Estimates for ideal, clean interfaces

ML-estimated r²SCAN+rVV10 gives P4/mbm Mo3B2(100) on P21/c Co2Al9(001) a work of separation W_sep of 5.14 J m⁻².

ML-estimated r²SCAN+rVV10 predicts that a Ta4N5 (100) (I4/m)/NiAs (10-11) (P6_3/mmc) junction has a work of separation W_sep of 2.33 J m⁻².

ML-estimated r²SCAN+rVV10 predicts that Ru(0001) on Si-ended Ti3SiC2(0001) (312 MAX structure) (remark: this method has passed no lab check, and failed one on pairs that react) has a work of separation W_sep of 5.06 J m⁻².

ML-estimated r²SCAN+rVV10 gives Re (0001) in contact with YAlO3 (100) (remark: this method failed a lab check: a work of adhesion's change between two substrates) a work of separation W_sep of 1.6 J m⁻².

ML-estimated r²SCAN+rVV10 predicts that Im-3m Ta(110) on P-3m1 ZrSe2(0001) (remark: this method failed a lab check: work of separation) has a work of separation W_sep of 1.9 J m⁻².

ML-estimated r²SCAN+rVV10 gives Pnma PtSi(100) on P4/mmm FePd(001) a work of separation W_sep of 4.04 J m⁻².

ML-estimated r²SCAN+rVV10 gives I4/mcm Ta2Ni(211) on P-3m1 HfSe2(0001) (remark: this method failed a lab check: work of separation) a work of separation W_sep of 1.41 J m⁻².

ML-estimated r²SCAN+rVV10 gives a Nb2Se3 (10-1) (P2_1/m)/VTc (110) (Pm-3m) junction a work of separation W_sep of 2.17 J m⁻².